Task: estimate the ML-r²SCAN result for In₂WO₆ (#136).
Answer: predicted electronic band gap 2.17 eV

Q: What does ML-RPBE give for the CuRhW₄Se₄S₆(111) surface (#2)?
A: The nitrogen adsorption energy calculated with the RPBE functional is 0.87 eV.

Q: What does ML-r2SCAN with HSE06's shift give for amorphous Ge₃₈Te₂₄Se₂₅S₁₃ (at.%) (remark: a learned potential made the glass; this method failed a lab check)?
A: The predicted E_Tauc is 0.88 eV.

Q: What does ML-r2SCANh give for CuSiBO₄ (#146)?
A: The high-frequency dielectric constant is 2.88.

Q: What does ML-r2SCAN+U give for Fe₃Si₄H₂Se₉O₃ (#11)?
A: The formation energy is -0.96 eV per atom.

Q: What does ML-r²SCAN give for Mg₄IrAg₃ (#123)?
A: The compression modulus is 84 GPa.

Task: estimate the ML-HSE result for SrMn₃Rh₄O₁₂ (#204).
Answer: predicted electronic band gap 0.06 eV

Q: What does ML-r2SCAN+rVV10 with HSE06 band edges give for the Pt₅Se₄(001) [P2₁/c]/AlGa₃N₄(010) [Cm] [wurtzite (11-20)] contact (remark: this method failed a lab check)?
A: The barrier height ΦBn is 2.08 eV.

Q: What does ML-r2SCAN+D3 give for amorphous Sb22Si6Se72 (remark: a learned potential made the glass)?
A: The predicted electronic gap not counting tail states is 1.22 eV.

Task: estimate the ML-r²SCAN result for the Zr₁₅Cr₅Ge₄(11-20) surface (#147).
Answer: γ_surf 1.77 J/m2

Task: estimate the ML-G0W0 with spin-orbit coupling result for TiSiPdO₆ (#63).
Answer: predicted electronic band gap 1.79 eV

Q: What does ML-RPBE give for the CaHfAsP(10-14) surface (#160)?
A: The hydrogen adsorption energy calculated with the RPBE functional is 0.40 eV.